Rough figures, taken from calculations and perturbed at random.

Here the charge-state transition level (+1/+2) referenced to the VBM for nitrogen substituting for oxygen in corundum (Al2O3) is given by approximate HSE06 as about 0.67 eV.
Approximate HSE06 | the complex formed by tantalum substituting for hafnium and zirconium substituting for hafnium in ferroelectric orthorhombic HfO2 (remark: some electrons of Ta_Hf–Zr_Hf(-4) may be the host's own) | charge-state transition level (−4/−3) referenced to the VBM | about 5.2 eV
For C on As's site next to a vacancy of As in zinc-blende AlAs (F-43m), the approximate HSE06 charge-state transition level (−2/0) referenced to the VBM is 1.79 eV.
Going by approximate HSE06, the charge-state transition level (0/+1) referenced to the VBM for the complex formed by nitrogen substituting for tellurium and a vacancy on the zinc sublattice in ZnTe (remark: N_Te–v_Zn(+1) can rearrange into a lower defect; the host may rearrange around N_Te–v_Zn(+1); N_Te–v_Zn can rearrange into a lower defect) should be 0.0 eV.
Entry for the complex formed by antisite carbon on the silicon sublattice and nitrogen substituting for carbon in 4H-SiC (No. 186): approximate HSE06 acceptor ionization energy (−1/0) = 2.54 eV.
Property: charge-state transition level (−2/−1) referenced to the VBM; system: the complex formed by carbon substituting for phosphorus and zinc substituting for indium in InP; approximate r2SCAN value: about 0.01 eV.
For the complex formed by lanthanum substituting for hafnium and tantalum substituting for hafnium in HfO2 (No. 29), approximate HSE06 gives the acceptor ionization energy (−1/0) as about 4.55 eV.
Next is Sr on Hf's site next to interstitial F in monoclinic HfO2 (P21/c) (remark: Sr_Hf–F_i(-1) can rearrange into a lower defect; the host may rearrange around Sr_Hf–F_i(-1); Sr_Hf–F_i can rearrange into a lower defect), where approximate r2SCAN puts the charge-state transition level (−3/−1) referenced to the VBM at 1.4 eV.
When the complex formed by nitrogen substituting for oxygen and nitrogen substituting for oxygen in cuprite (Cu2O) is treated with approximate HSE06, the acceptor ionization energy (−1/0) is about 0.2 eV.
The charge-state transition level (0/+1) referenced to the VBM for the complex formed by substitutional arsenic and substitutional tin in diamond (C) (remark: As_C–Sn_C(+1) may not be converged; As_C–Sn_C(0) may not be converged), according to approximate HSE06, is 4.6 eV.
For the charge-state transition level (+1/+3) referenced to the VBM for the complex formed by fluorine substituting for oxygen and nitrogen substituting for oxygen in InGaZnO4 (No. 10, chemically ordered alloy), the approximate r2SCAN value is -0.38 eV.
With the approximate HSE06 functional, the charge-state transition level (−2/0) referenced to the VBM for the complex formed by nitrogen substituting for oxygen and scandium substituting for hafnium in HfZrO4 (No. 7, chemically ordered alloy) works out to about 2.40 eV.
